{"formula": "Rh2Si", "sg": "Fm-3m", "xc": "ML-r2SCAN", "remark": "without LO-TO splitting", "highest zone-center phonon frequency [cm⁻¹]": 310}
{"formula": "FeP", "sg": "Pnma", "xc": "ML-r2SCAN", "remark": "without LO-TO splitting", "highest zone-center phonon frequency [cm⁻¹]": 461}
{"formula": "NbAgH12RhAu2F8", "sg": "P-1", "xc": "ML-r2SCAN+rVV10", "remark": "without LO-TO splitting", "highest zone-center phonon frequency [cm⁻¹]": 3126}
{"formula": "YFeMnO4", "sg": "P2_1", "xc": "ML-r2SCAN+U", "remark": "without LO-TO splitting", "highest zone-center phonon frequency [cm⁻¹]": 670}